Rough figures, taken from calculations and perturbed at random.

Note on a Ni3Sn4(001) [C2/m] contact on PbClF(001) [P4/nmm] (remark: this method failed a lab check: a barrier's change between two metals on one substrate): electron barrier with approximate r2SCAN+rVV10 with HSE06 band edges is 1.7 eV.
When NbAl3 on AlN(10-10) (remark: this method failed its lab check) is treated with approximate r2SCAN with HSE06 band edges, the electron barrier is about 2.6 eV.
System: a NiSb/InAlAs2(001) Schottky contact (remark: this method failed a lab check: a barrier's change between two contacts on one III–V crystal; this method failed a lab check: a barrier's change between two nitrides or other such compounds on Si or Ge); functional: approximate r2SCAN with HSE06 band edges; electron barrier: 0.8 eV.
What does approximate r2SCAN+rVV10 with HSE06 band edges give for the electron barrier of a MoTe2(001) [P2_1/m] contact on SrSiO3(10-1) [C2/c] (remark: this method failed a lab check: a barrier's change between two metals on one substrate)? about 2.37 eV.
The approximate r2SCAN with HSE06 band edges value of the electron barrier for a Mo/GaP(001) Schottky contact (remark: this method failed a lab check: a barrier's change between two contacts on one III–V crystal; this method failed a lab check: a barrier's change between two nitrides or other such compounds on Si or Ge) is 1.20 eV.
Within the approximate r2SCAN+rVV10 with HSE06 band edges approximation, the electron barrier for monolayer WS2 on Al(100) (remark: this method failed a lab check: a barrier's change between two contacts, against spectra) takes the value 0.27 eV.
